Surrogate-model predictions

- Cu2CdSnTe4(101) with an ErSb(100) overlayer: ML-predicted r²SCAN+rVV10 (remark: this method failed a lab check: work of separation) work of separation 0.75 J/m²
- Ni(001) on Ta2B(101) (CuAl2 structure): ML-predicted r²SCAN+rVV10 (remark: this method has passed no lab check, and failed one on pairs that react) work of separation 4.96 J/m²
- BeTe(100) with a Sr2Ge(001) overlayer: ML-predicted r²SCAN+rVV10 work of separation 1.26 J/m²
- TmAu(110) with a Nb2Se(001) overlayer: ML-predicted r²SCAN+rVV10 work of separation 1.82 J/m²